## Hf2AgZn in P4mm, (001) surface
ML-DFT-r2SCAN results
energy of adsorption of NH₃ (r²SCAN meta-GGA): -0.62 eV

## Zr₄Sb₂O in #139, (103) surface plane
ML-DFT-r2SCAN results
adsorption energy E_ads of N at the r2SCAN level: -2.86 eV

## CuGe₇Se₈ in #6, (101̄) surface plane
ML-DFT-r2SCAN results
adsorption energy E_ads of S at the r2SCAN level: 0.18 eV

## Zr₄HfC₄ in #87, (001) surface plane
ML-BEEF-vdW, on RPBE's structures results
E_ads of OH (BEEF-vdW): -1.93 eV

## AuGaTe in P213, (201) surface
ML-RPBE results
adsorption energy of OOH calculated with the RPBE functional: 3.50 eV

## Ta₃C in #59, (111) surface plane
ML-DFT-r2SCAN results
adsorption energy E_ads of H at the r2SCAN level: -1.35 eV

## Cr2CoAuSe6 in Fd-3m, (100) surface
ML-RPBE results
N adsorption energy (RPBE): 1.51 eV

## Ge₃Ru in #122, (001) surface plane
an ML model of the study of adsorption in HSE06+D4 (starting from r2SCAN's structures) results
HSE06+D4 adsorption energy of carbon: 3.42 eV